{"compound": "Bi7TlN8", "space_group": "Cm", "system": "neutral Bi vacancy, Bi-rich", "method": "ML-DFT-r2SCAN", "formation energy [eV]": 1.65}